Output of a DFT surrogate for real and hypothetical materials (not calculations).

With ML-DFT-r2SCAN, we obtain for HgZn3Se4 [I-42m, #121] an electronic dielectric permittivity εel (r2SCAN meta-GGA) of 7.40.

With ML-DFT-HSE06, we obtain for BaFe2(AsO4)2 [P1] an electronic dielectric constant of 3.30.

Calculations on CaFe2O3 [Pmmn, #59] with ML-r2SCAN+U yield an electronic dielectric constant of 4.80.

With ML-PBEsol+U, we obtain for SrMn2P2 [I4/mmm, #139] an electronic dielectric constant of 12.4.

With ML-DFT-HSE06, we obtain for SnSi15F64 [P-43m, #215] an electronic dielectric constant of 1.86.

With ML-DFT-HSE06, we obtain for Pr2Ni2P10SO33 [Pm] an electronic dielectric constant of 2.76.

With ML-DFT-HSE06, we obtain for SrMn2As2 [P-3m1, #164] an electronic dielectric constant of 8.8.

Calculations on MgB2C2 [I4/mcm] with ML-DFT-r2SCAN yield an electronic dielectric permittivity εel (r2SCAN meta-GGA) of 9.3.

With ML-r2SCANh, we obtain for BeZn3Cd3HgS8 [P-1, #2] an electronic dielectric constant of 5.45.

Calculations on CsY2CuS4 [Cmcm, #63] with ML-DFT-HSE06 yield an electronic dielectric constant of 5.37.

With ML-DFT-r2SCAN, we obtain for LaMgSiPSe6 [R3, #146] an electronic dielectric permittivity εel (r2SCAN meta-GGA) of 6.08.

Calculations on Y4TaRuS6O6 [C2/m, #12] with ML-DFT-r2SCAN yield an electronic dielectric constant of 7.52.

Calculations on K2Na2SeS [P4mm, #99] with ML-r2SCAN and r2SCAN+rVV10 yield an electronic dielectric constant of 3.39.

Calculations on ZrSn3O8 [Immm, #71] with ML-DFT-r2SCAN yield an electronic dielectric constant of 4.21.

Calculations on Li2PdO3 [C2/m, #12] with ML-DFT-r2SCAN yield an electronic dielectric constant of 6.19.

Calculations on Ca2GeO4 [I4/mmm] with ML-r2SCAN0 yield an electronic dielectric constant of 3.35.

With ML-DFT-r2SCAN, we obtain for LiLa2HO3 [Immm, #71] an electronic dielectric permittivity εel (r2SCAN meta-GGA) of 5.00.

Calculations on B3Al13O26H10 [R-3m, #166] with ML-DFT-r2SCAN yield an electronic dielectric constant of 2.82.

Calculations on Li2MgSnCl6 [R3, #146] with ML-DFT-HSE06 yield an electronic dielectric constant of 3.36.

Calculations on BaMgMoF7 [P21/c] with ML-r2SCAN+U and HSE06 yield an electronic dielectric constant of 2.32.

With ML-r2SCAN and r2SCAN+rVV10, we obtain for WBi2O6 [C2/c] an electronic dielectric constant of 5.85.

With ML-DFT-r2SCAN, we obtain for LaAlF6 [Fm-3m, #225] an electronic dielectric permittivity εel (r2SCAN meta-GGA) of 1.94.

Calculations on Rb2(H3AsO4)(SeO4) [Pc] with ML-DFT-HSE06 yield an electronic dielectric constant of 2.31.

With ML-r2SCAN and r2SCAN+rVV10, we obtain for SrYAgS2Se [Cmcm, #63] an electronic dielectric constant of 6.06.

Calculations on ZnMoTeO6 [P21212, #18] with ML-DFT-HSE06 yield an electronic dielectric constant of 4.31.

With ML-DFT-r2SCAN, we obtain for CaMgTaN3 [Cmcm, #63] an electronic dielectric constant of 6.76.

Calculations on LaO(O2) [P-4m2, #115] with ML-DFT-r2SCAN yield an electronic dielectric constant of 4.52.

Calculations on ZnNiGe2N4 [I-4, #82] with ML-DFT-HSE06 yield an electronic dielectric constant of 5.93.

With ML-DFT-r2SCAN, we obtain for Ca2TiO(AsO4)2 [Cc, #9] an electronic dielectric constant of 3.80.

Calculations on Zn3Fe3NbSi2O14 [I-4m2, #119] with ML-DFT-HSE06 yield an electronic dielectric constant of 3.99.

Calculations on LaMgAs2 [P21/c, #14] with ML-DFT-r2SCAN yield an electronic dielectric constant of 12.8.

With ML-DFT-HSE06, we obtain for Fr2TlYBr6 [Fm-3m] an electronic dielectric constant of 3.23.